Properties predicted by machine learning

With ML-r²SCAN+rVV10, we obtain for trigonal magnesium chloride (0001)/hexagonal zinc oxide (0001)A (remark: this method failed a lab check) a work per unit area to separate the interface into two free surfaces of 0.56 J/m2.
With ML-r²SCAN+rVV10, we obtain for 3C-Ag(100)/tetragonal PdHg(101) (remark: this method failed a lab check) a work per unit area to separate the interface into two free surfaces of 2.08 J/m2.
Calculations on cubic gallium phosphide (110)/thorium ditelluride (100) [Pnma] with ML-r²SCAN+rVV10 (remark: this method failed a lab check) yield a work per unit area to separate the interface into two free surfaces of 0.43 J/m2.
Calculations on cubic thallium bromide (110)/titanium disilicide (001) [Fddd], fit 2 with ML-r²SCAN+rVV10 (remark: this method failed a lab check) yield a work per unit area to separate the interface into two free surfaces of 0.81 J/m2.
With ML-r²SCAN+rVV10, we obtain for F-43m AlAs(111)A on P63/mmc Nb2AlC(0001) (remark: this method failed a lab check) a work per unit area to separate the interface into two free surfaces of 3.18 J/m2.
With ML-r²SCAN+rVV10, we obtain for Pnma Ir2Si(001) on P-3m1 SrMg2Sb2(0001) (remark: this method failed a lab check) a work per unit area to separate the interface into two free surfaces of 1.96 J/m2.
With ML-r²SCAN+rVV10, we obtain for P-6m2 WN(0001) on P63/mmc Ti2AlC(0001) (remark: this method failed a lab check) a work per unit area to separate the interface into two free surfaces of 6.63 J/m2.
Calculations on Im-3m Ta(111) on P63/mmc Cr2AlC(0001) with ML-r²SCAN+rVV10 (remark: this method failed a lab check) yield a work per unit area to separate the interface into two free surfaces of 4.54 J/m2.
With ML-r²SCAN+rVV10, we obtain for cubic rhodium silicide (110)/cubic carbon(110), fit 2 (remark: this method failed a lab check) a work per unit area to separate the interface into two free surfaces of 3.66 J/m2.
Calculations on face-centered cubic lead(100)/full-Heusler Co₂FeAl(110) with ML-r²SCAN+rVV10 (remark: this method failed a lab check) yield a work per unit area to separate the interface into two free surfaces of 2.02 J/m2.
With ML-r²SCAN+rVV10, we obtain for hexagonal ruthenium(101̄0)/orthorhombic antimony trisulfide (101) (remark: this method failed a lab check) a work per unit area to separate the interface into two free surfaces of 2.72 J/m2.
Calculations on C49 zirconium disilicide (021)/B2 TmTl(110) with ML-r²SCAN+rVV10 (remark: this method failed a lab check) yield a work per unit area to separate the interface into two free surfaces of 2.20 J/m2.
With ML-r²SCAN+rVV10, we obtain for I4/mmm NbPd3(112) on Fd-3m SrPd2(110) (remark: this method failed a lab check) a work per unit area to separate the interface into two free surfaces of 3.12 J/m2.
With ML-r²SCAN+rVV10, we obtain for tetragonal praseodymium oxybromide (001)/tetragonal germanium dioxide (101) (remark: this method failed a lab check) a work per unit area to separate the interface into two free surfaces of 0.31 J/m2.
With ML-r²SCAN+rVV10, we obtain for hexagonal NbAu₂(112̄0)/monoclinic dicopper tin trisulfide (010) (remark: this method failed a lab check) a work per unit area to separate the interface into two free surfaces of 2.02 J/m2.
Calculations on I4/m XeIF7(001) on P63/mmc MoTe2(0001) with ML-r²SCAN+rVV10 (remark: this method failed a lab check) yield a work per unit area to separate the interface into two free surfaces of 0.19 J/m2.